1. Ga0.75In0.25As/Al0.0625Ga0.9375As0.4375P0.5625 heterojunction (substrate: InP(001)): ML-HSE06 + spin-orbit coupling (remark: this method failed a lab check) electron barrier from the first layer into the second 0.42 eV
2. Ti5NbGe6(10-1) slab (C2/m): an ML model of the study of adsorption in HSE06 (starting from r2SCAN's structures) adsorption energy of H by HSE06 0.07 eV
3. Ba3ReN4(011) slab (Pmn21): ML-r2SCAN meta-GGA surface energy 0.47 J/m²
4. Bi(0001)–TiAl-terminated Ti3AlC(001) (antiperovskite type) interface: ML-r2SCAN+rVV10 (remark: this method failed a lab check) work of separation 1.25 J/m²